formula  symmetry  case  theory  remark  result
strontium mercury sulfide SrHgS<sub>2</sub>  Pnnm  -  ML-r2SCAN  -  electronic permittivity 5.03
mercurous nitrite  P2<sub>1</sub>/c  H<sub>i</sub>  ML-r2SCAN with HSE06 band edges  further charges may be stable  transition level above valence band (+1/0) 1.75 eV
Zn<sub>2</sub>YLaCs<sub>2</sub>Te<sub>6</sub>(011)  P-1  -  ML-r2SCAN  -  adsorption energy of F by r2SCAN -0.50 eV
NaPaMnWO6  Pc  -  ML-r2SCAN+U  -  hole mass 5.6 m_e
Nb<sub>0.06</sub>Sb<sub>0.07</sub>P<sub>0.21</sub>Se<sub>0.66</sub> glass  -  -  ML-r2SCAN with HSE06's shift  a learned potential made the glass; this method failed a lab check  predicted Tauc gap 1.38 eV
indium tin bromide InSn<sub>2</sub>Br<sub>5</sub>  I4/mcm  -  ML-r2SCAN+rVV10  -  hole mass 1.36 m_e
magnesium phosphate  P2<sub>1</sub>/c  -  ML-r2SCAN  -  static permittivity 5.68
iridium(001)/rock salt-type niobium nitride (110) stack  -  -  ML-r2SCAN+rVV10  this method failed a lab check  work of separation 4.62 J/m²
bismuth oxyselenide (112) [I4/mmm] covered by Hf<sub>3</sub>Ge(100) [P4<sub>2</sub>/n]  -  -  ML-r2SCAN+rVV10 with HSE06 band edges  this method failed a lab check  electron barrier -0.54 eV
calcium aluminum hydride CaAlH  Cmcm  neutral V<sub>H</sub>, H-rich chemical potentials  ML-r2SCAN+rVV10  -  defect formation energy 1.28 eV
CaCrO4  P21/c  (011) surface, from the bulk band edges  ML-HSE06  -  ionization energy 8.83 eV
indium germanide In<sub>7</sub>Ge<sub>3</sub>  I-4m2  -  ML-r2SCAN  -  shear modulus 9.7 GPa
SrBiO<sub>3</sub>(010) [P2<sub>1</sub>/c] covered by tungsten disilicide (001) [I4/mmm]  -  -  ML-r2SCAN+rVV10 with HSE06 band edges  this method failed a lab check  electron barrier 0.04 eV
wurtzite boron antimonide  -  V<sub>Sb</sub>  ML-DD-RSH-CAM  further charges may be stable  transition level above valence band (+1/0) 0.19 eV
cesium beryllium hydride Cs<sub>3</sub>Be<sub>2</sub>H<sub>7</sub>  I4/mmm  -  ML-r2SCAN  -  static permittivity 7.2
Ta<sub>3</sub>Pd/amorphous silica interface  -  -  ML-r2SCAN  a learned potential made the glass; this method failed a lab check  effective work function 4.16 eV